A fitted model's guesses for known or invented materials:

Within ML-r2SCAN+rVV10, monolayer α-In2Se3 (octahedral In down) contacted by Sb(0001) is found to have an ideal work of separation (unrelaxed) of 0.29 J/m2. Within ML-r2SCAN+rVV10 with HSE06 band edges, P-3m1 Rb2PtC2(11-20) on P3121 GaPO4(10-12) is found to have a valence band step from the substrate to the film of 4.40 eV. Within ML-r2SCAN+U, ZnPb(BO3)2 (space group P-1) (temp. 300 K) is found to have a phonon thermal conductivity of the isotopically pure crystal of 5.3 W m⁻¹ K⁻¹. Within ML-r2SCAN+rVV10, K2Ni4P4S3 (space group P2_1) is found to have an estimated band-gap energy of 0.18 eV. Within ML-r2SCAN, Mn in the W matrix (T = 450 K) is found to have a ΔG_seg at grain boundaries of -0.69 eV. Within ML-r2SCAN+rVV10, HgAuS (space group P4_2/mnm) is found to have an estimated band-gap energy of 0.75 eV. Within ML-r2SCAN with HSE06 band edges, the oxygen self-interstitial (O(i)) in DyOF (space group P4/nmm) (under the most favorable growth conditions for the defect) (remark: further charges may be stable) is found to have a formation energy for EF in the middle of the band gap of 1.09 eV. MgCdTe2 (space group P-4m2) (temperature: 300) was studied in ML-r2SCAN+rVV10, where its r2SCAN-BTE orientationally averaged lattice thermal conductivity at 300 K in the isotopically pure limit equals 5.7 W m⁻¹ K⁻¹. Within ML-HSE06, the oxygen self-interstitial (O(i)) in RbGaSe2O8 (space group C2/m) (remark: further charges may be stable) is found to have a transition level ε(+/0) measured from the VBM of 2.05 eV. the CaAl2O(BO3)2(0001) surface (space group R32) (from the bulk band edges) was studied in ML-r2SCAN, where its IP equals 5.03 eV. Within ML-r2SCAN, crystalline Ir on amorphous HfSiO4 (remark: a learned potential made the glass) is found to have a work of separation W_sep without relaxation of 0.74 J/m2. Within ML-r2SCAN, Sr6ZrO8 (space group Fm-3m) is found to have a hole eff. mass of 2.72 m₀. Within ML-r2SCAN, the LaTiBiO6(0001) surface (space group P-31c) (from the bulk band edges) is found to have an IP of 5.72 eV. Within ML-r2SCAN, C and Nb on each other's sites in Y4Be3Nb8C9 (space group Pmn21) (charge: 0) is found to have a formation energy of a close antisite pair of 8.92 eV. a P6/mmm ScB2(10-11)/P6_3mc CoP(11-20) Schottky contact was studied in ML-r2SCAN+rVV10 with HSE06 band edges (remark: this method failed a lab check), where its electron barrier height equals 0.75 eV. Cd on Sn's site in Ag2CdSnSe4 (space group Pmn21) (in the growth that favours it most) was studied in ML-r2SCAN+rVV10 with HSE06 band edges (remark: further charges may be stable), where its formation energy for EF in the middle of the band gap equals 1.46 eV. PdCa (space group I41/amd) was studied in ML-r2SCAN, where its ħω_p (r²SCAN) equals 4.04 eV. Within ML-r2SCAN+rVV10, the (001) surface of Na5CrN4 (space group C2/m) is found to have a surface energy σ of 0.38 J/m2. Within ML-r2SCAN+rVV10, amorphous Mg16Te51Sb33 (remark: a learned potential made the glass) is found to have a formation energy E_f of -0.22 eV/atom. Within ML-r2SCAN+rVV10, RuOCl2 in bilayer form (remark: this method failed a lab check) is found to have a separation energy per unit area of 0.270 J/m2. Pna2_1 ZnSiN2(100) grown on Pnma Sb2S3(100) was studied in ML-r2SCAN+rVV10 (remark: this method failed a lab check), where its work of separation per unit area equals 0.75 J/m2. CaGeSeO6 (space group P-6c2) was studied in ML-HSE06, where its optical dielectric constant equals 3.28. Within ML-r2SCAN, a neutral Zn vacancy in IrZn4C3 (space group P-1) (Zn-rich) is found to have a formation energy of 0.73 eV. a-(Al2O3)0.64(B2O3)0.25(La2O3)0.11 was studied in ML-r2SCAN+rVV10 (remark: a learned potential made the glass), where its material density equals 3.40 g/cc.